Surrogate-model predictions

We ran estimated r²SCAN+rVV10 on the SrPd₅(0001) (P6/mmm)/Co(101̄1) (P6₃/mmc) interface and found that its work of separation is 3.5 J/m². When the HfW₂(100) (Fd3̄m)/LiO(0001) (P6₃/mmc) interface is calculated with estimated r²SCAN+rVV10 (remark: this method failed a lab check: work of separation), the work of separation is 8.2 J/m². When the Co₂Si(001) (Pnma)/TiGa₃(112) (I4/mmm) interface is calculated with estimated r²SCAN+rVV10, the work of separation is 3.2 J/m². When the Li(110) (Im3̄m)/RbF(100) (Fm3̄m) interface is calculated with estimated r²SCAN+rVV10 (remark: this method failed a lab check: work of separation), the work of separation is 0.4 J/m². When Fm-3m Ag(100) on P-43m Cu3TaTe4(110) is calculated with estimated r²SCAN+rVV10 (remark: this method failed a lab check: work of separation), the work of separation is 0.8 J/m². When the Ti₂AlN(0001) (P6₃/mmc)/LiB₃O₅(100) (Pna2₁) interface is calculated with estimated r²SCAN+rVV10 (remark: this method failed a lab check: work of separation), the work of separation is 1.6 J/m². When the W(110) (Im3̄m)/CaNb₂O₆(100) (Pbcn) interface is calculated with estimated r²SCAN+rVV10 (remark: this method failed a lab check: work of separation), the work of separation is 0.4 J/m². We ran estimated r²SCAN+rVV10 on P42/mnm MoO2(101) on R-3m PdCoO2(0001) and found that its work of separation is 3.2 J/m². When the Y₃Ge₄(001) (Cmcm)/NbAs(103) (I4₁md) interface is calculated with estimated r²SCAN+rVV10, the work of separation is 1.7 J/m². When the Ni(111) (Fm3̄m)/CuSe₂(101) (Pnnm) interface is calculated with estimated r²SCAN+rVV10, the work of separation is 2.4 J/m². When P-3m1 SrMg2N2(10-11) on P212121 BaSiO3(001) is calculated with estimated r²SCAN+rVV10, the work of separation is 0.7 J/m². When the CrSb(101̄0) (P6₃/mmc)/CdGeAs₂(110) (I4̄2d) interface is calculated with estimated r²SCAN+rVV10 (remark: this method failed a lab check: work of separation), the work of separation is 1.3 J/m². We ran estimated r²SCAN+rVV10 on the WSe₂(0001) (P6₃/mmc)/Sr₄P₂O(001) (I4/mmm) interface and found that its work of separation is 0.5 J/m². We ran estimated r²SCAN+rVV10 on the ScNi₂(100) (Fd3̄m)/RuSb₂(101) (Pnnm) interface (remark: this method failed a lab check: work of separation) and found that its work of separation is 3.2 J/m². When the PtTe(0001) (R3̄m)/CaI₂(0001) (P3̄m1) interface is calculated with estimated r²SCAN+rVV10 (remark: this method failed a lab check: work of separation), the work of separation is 0.2 J/m². When the CsHgF₃(100) (Pm3̄m)/TbN(100) (Fm3̄m) interface is calculated with estimated r²SCAN+rVV10, the work of separation is 2.5 J/m².